Estimated by a model fitted to DFT

crystal  functional  remark  ideal work of separation [J/m^2]
tantalum hemicarbide (10-10)/TiIr3(100) stack  surrogate r²SCAN+rVV10  -  6.47
silver subfluoride (01-11)/zirconium monosilicide (001) stack  surrogate r²SCAN+rVV10  -  2.27
titanium carbide (100)/BaNb7O9(001) stack  surrogate r²SCAN+rVV10  -  2.36
PdHg(110)/gallium selenide (0001) [P6_3/mmc] stack  surrogate r²SCAN+rVV10  this method failed a lab check: work of separation  0.45
Ta2GaC(0001)/K2PtS2(011) stack  surrogate r²SCAN+rVV10  this method failed a lab check: work of separation  1.28
Gd2BiO2(101)/AlB2-type yttrium disilicide (11-20) stack  surrogate r²SCAN+rVV10  -  1.25
Pd3Sn(100)/α-W(100) stack  surrogate r²SCAN+rVV10  -  4.67
cubic niobium nitride (100)/SrHg(110) stack  surrogate r²SCAN+rVV10  -  1.26